Throughout this document, values are a machine-learned model's estimates of what the named functional would produce, not calculations or measurements. Some random noise has been added.

Turning to B on Si's site next to interstitial Ru in 4H-SiC (P63mc), the ML-estimated HSE06 binding energy of the complex (neutral defects, positive if bound) amounts to 4.1 eV.
The table lists the ML-estimated HSE06 binding energy (positive if they attract) (between neutral defects) for Ni on Al's site next to interstitial Fe in theta-Al2O3 (C2/m) as 2.81 eV.
Our ML-estimated HSE06 estimate of the complex binding energy for neutral defects (energy cost of separating the pair) for the Ag_In-Cu_In complex in zinc-blende indium phosphide (No. 216) is -0.16 eV.
[ML-estimated HSE06] The binding energy (neutral defects, isolated defects minus complex) for the C_i-Cu_i complex in hexagonal boron nitride is 4.17 eV.
Estimated binding energy of the complex (neutral pair from neutral constituents, > 0 is attractive) for Bi on B's site next to Zr on B's site in h-BN (P63/mmc) (ML-estimated HSE06): 1.7 eV.
ML-estimated HSE06 E_b for neutral pair from neutral constituents (energy released on pairing) for the (Scᵢ–Te_As) defect complex in zinc-blende AlAs: 0.0 eV.
Turning to manganese in an interstitial position complexed with a selenium substitutional on oxygen in monoclinic HfO$_2$ (P2$_1$/c, monoclinic), the ML-estimated HSE06 complex binding energy for neutral pair from neutral constituents (> 0 is attractive) amounts to 0.3 eV.
Result for interstitial Cr next to interstitial O in rutile SnO2 (P42/mnm), ML-estimated HSE06 level, binding energy (positive if they attract) (between neutral defects): 2.9 eV.
The binding energy E_b (isolated defects minus complex) for neutral pair from neutral constituents obtained with ML-estimated HSE06 for the Bi–Sr complex (BiSi–SrSi) in hafnon (hafnium orthosilicate) is 6.3 eV.
Within ML-estimated HSE06, the pair binding energy (neutral pair from neutral constituents, positive means attraction) for the tellurium-sodium pair (Te_O–Na_i) in wurtzite beryllium oxide comes to 0.11 eV.
The ML-estimated HSE06 value of the Eb (positive means attraction) for neutral defects for the V_Cu–Co_Cu center in cubic copper(I) oxide (Pn-3m, No. 224) is 1.98 eV.
The ML-estimated HSE06 pair binding energy (positive = bound) for neutral pair from neutral constituents for a defect pair of a zinc interstitial and the sulfur vacancy in cubic zinc monosulfide is about 3.1 eV.
As for As$_{O}$–Re$_{Sc}$ in C-type Sc$_2$O$_3$, the binding energy (positive if they attract) (between neutral defects) with ML-estimated HSE06 comes out at about 1.23 eV.
Our ML-estimated HSE06 estimate of the binding energy (positive if they attract) (between neutral defects) for Wᵢ–Fe_{Hf} in HfO₂ (hafnium oxide) (Pca2₁) is 8.79 eV.
According to ML-estimated HSE06, the pair binding energy (neutral defects, positive means attraction) for the C-Ru pair (CLa–RuAl) in rhombohedral perovskite AlLaO3 equals about 0.9 eV.
